Properties predicted by machine learning for materials that may not exist (not first-principles results).

ML-r2SCAN+rVV10 with HSE06 band edges predicts that a cubic LiCl(100)/orthorhombic InGaN₂(010) [wurtzite (10-10)] stack has a VBM of LiCl relative to InGaN₂ of -2.22 eV.
ML-r2SCAN+rVV10 with HSE06 band edges gives R-3c TeO3(01-12) on R-3c LaAlO3(01-12) a VBM of TeO₃ relative to LaAlO₃ of -1.49 eV.
ML-r2SCAN+rVV10 with HSE06 band edges gives a 4H-CdBr₂(0001) [4H polytype]/cubic Ge(111) stack a VBM of CdBr₂ relative to Ge of -3.23 eV.
ML-r2SCAN+rVV10 with HSE06 band edges predicts that a cubic NaBr(100)/cubic RbI(100) stack has a VBM of NaBr relative to RbI of -0.70 eV.
ML-r2SCAN+rVV10 with HSE06 band edges predicts that a cubic BaS(100)/trigonal SnS₂(0001) stack has a VBM of BaS relative to SnS₂ of 1.65 eV.
ML-r2SCAN+rVV10 with HSE06 band edges gives an orthorhombic Ba₃P₄(110)/hexagonal WSe₂(0001) stack a VBM of Ba₃P₄ relative to WSe₂ of 0.70 eV.
ML-r2SCAN+rVV10 with HSE06 band edges predicts that a hexagonal GaN(0001)A/cubic CdS(100) stack has a VBM of GaN relative to CdS of -0.37 eV.
ML-r2SCAN+rVV10 with HSE06 band edges gives an orthorhombic RuAs₂(101)/tetragonal Ba₄As₂O(001) stack a VBM of RuAs₂ relative to Ba₄As₂O of 0.27 eV.
ML-r2SCAN+rVV10 with HSE06 band edges gives a rhombohedral Ca₂AsI(10-14)/cubic BaSnO₃(110) stack a VBM of Ca₂AsI relative to BaSnO₃ of 2.82 eV.
ML-r2SCAN+rVV10 with HSE06 band edges gives an orthorhombic Ag₂BaSnSe₄(010)/hexagonal MoS₂(0001) stack a VBM of Ag₂BaSnSe₄ relative to MoS₂ of 0.60 eV.
ML-r2SCAN+rVV10 with HSE06 band edges predicts that a M'-GdTaO₄(010)/cubic RbBr(100) stack, fit 2 (remark: 4f levels left out) has a VBM of GdTaO₄ relative to RbBr of -1.01 eV.
ML-r2SCAN+rVV10 with HSE06 band edges predicts that R-3m BaGeF6(11-20) on P-1 HfZrO4(001) [baddeleyite (001)] has a VBM of BaGeF₆ relative to HfZrO₄ of -3.03 eV.
ML-r2SCAN+rVV10 with HSE06 band edges gives an orthorhombic GdAlO₃(110)/rhombohedral SrZrN₂(10-14) stack (remark: 4f levels left out) a VBM of GdAlO₃ relative to SrZrN₂ of -2.98 eV.
ML-r2SCAN+rVV10 with HSE06 band edges predicts that a cubic LaN(100)/cubic HfO₂(110) stack has a VBM of LaN relative to HfO₂ of 1.97 eV.
ML-r2SCAN+rVV10 with HSE06 band edges gives a monoclinic Lu₂WO₆(001)/cubic In₂O₃(110) stack a VBM of Lu₂WO₆ relative to In₂O₃ of -0.29 eV.
ML-r2SCAN+rVV10 with HSE06 band edges predicts that a tetragonal MgF₂(100)/tetragonal Ba₂PbO₄(110) stack has a VBM of MgF₂ relative to Ba₂PbO₄ of -3.75 eV.